At the ML-DFT-r2SCAN level, Ba2Pa9Zn3PdPt3 (space group Cmmm) shows a spectral width of the hyperbolic regime of 0.000 eV.
According to ML-DFT-r2SCAN, Pd8Ga2Sn (space group Immm) has a spectral width of the hyperbolic regime of 0.000 eV.
According to ML-DFT-r2SCAN, Zr5Nb2In3N10 (space group Pm) has a spectral width of the hyperbolic regime of 0.327 eV.
According to ML-DFT-r2SCAN, the Nb-Ni compound NbNi5 (space group P-62m) has a spectral width of the hyperbolic regime of 0.000 eV.
According to ML-DFT-r2SCAN, Rh4Ir (space group I4/m) has a spectral width of the hyperbolic regime of 0.000 eV.
According to ML-DFT-r2SCAN, the Zr-Ag-Al compound Zr12AgAl3 (space group P-31m) has a spectral width of the hyperbolic regime of 0.000 eV.
According to ML-DFT-r2SCAN, the Cu-Zn-In compound Cu6ZnIn (space group P4/mmm) has a spectral width of the hyperbolic regime of 0.000 eV.
At the ML-DFT-r2SCAN level, the Ca-Cr-Al compound CaCrAl5 (space group P4/mmm) shows a spectral width of the hyperbolic regime of 0.000 eV.
At the ML-DFT-r2SCAN level, the scandium nickel silicide ScNi6Si6 (space group P6/mmm) shows a spectral width of the hyperbolic regime of 0.000 eV.
At the ML-DFT-r2SCAN level, the Cu-Sc compound Cu3Sc (space group R-3m) shows a spectral width of the hyperbolic regime of 0.000 eV.
At the ML-DFT-r2SCAN level, Ca9Zn6Ni4Sb2Rh3 (space group I4/mmm) shows a spectral width of the hyperbolic regime of 0.000 eV.
At the ML-DFT-r2SCAN level, Sc10Te4P2Se2S3 (space group C2/m) shows a spectral width of the hyperbolic regime of 0.407 eV.